Values estimated by a neural network for materials that may not exist

glassy Se0.69Te0.16Ge0.15 by ML-r2SCAN with HSE06's shift (remark: a learned potential made the glass; this method failed a lab check) → estimated Tauc gap 1.29 eV